Estimated by a model fitted to DFT

Compound, Method, Remark, Result
TiSi2(010) (Cmcm)/Lu2O3(100) (Ia-3), estimated r2SCAN+rVV10, this method failed a lab check: work of separation, work of separation per unit area 1.42 J m-2
CoGe(100) (C2/m)/B6As(10-11) (R-3m), estimated r2SCAN+rVV10, this method failed a lab check: work of separation, work of separation per unit area 2.54 J m-2
P63/m Nb3Te4(10-10) on Pnma IrGe(001), estimated r2SCAN+rVV10, -, work of separation per unit area 1.72 J m-2
VNi3(001) (I4/mmm)/RuGa2(010) (Fddd), estimated r2SCAN+rVV10, this method failed a lab check: work of separation, work of separation per unit area 3.98 J m-2
WC(10-10) (P-6m2)/CoGa(111) (Pm-3m), estimated r2SCAN+rVV10, -, work of separation per unit area 4.8 J m-2
ZrS(001) (P4/nmm)/Fe2B(001) (I4/mcm), estimated r2SCAN+rVV10, -, work of separation per unit area 2.59 J m-2
MgTiO3(0001) (R-3)/ZnTe(111)B (F-43m), estimated r2SCAN+rVV10, -, work of separation per unit area 0.89 J m-2
Ge(110) (Fd-3m)/HfO2(110) (Fm-3m), estimated r2SCAN+rVV10, -, work of separation per unit area 0.97 J m-2
HfO2(001) (P4_2/nmc)/Ge4As2Te7(0001) (R-3m), estimated r2SCAN+rVV10, -, work of separation per unit area 0.35 J m-2
Pm(0001) (P6_3/mmc)/Pt3Si(11-1) (C2/m), estimated r2SCAN+rVV10, -, work of separation per unit area 3.96 J m-2
Aem2 Ta3S2(010) on P-43m Cu3TaS4(110), estimated r2SCAN+rVV10, this method failed a lab check: work of separation, work of separation per unit area 0.7 J m-2
film of Rh(111) on Mo2B(101) (CuAl2 type), estimated r2SCAN+rVV10, "this method has passed no lab check, and failed one on pairs that react", interface separation energy 5.14 J m-2
LaMg3(110) (Fm-3m)/CoSi2(110) (Fm-3m), estimated r2SCAN+rVV10, -, work of separation per unit area 3.1 J m-2
I4/m Ti5Te4(110) on P21/m HfSe3(001), estimated r2SCAN+rVV10, this method failed a lab check: work of separation, work of separation per unit area 0.7 J m-2
I4/mmm TaNi2(110) on P4/mbm Hf3Si2(111), estimated r2SCAN+rVV10, -, work of separation per unit area 4.03 J m-2
La10Si8O3(10-10) (P6/mmm)/TaIr3(111) (Pm-3m), estimated r2SCAN+rVV10, -, work of separation per unit area 3.34 J m-2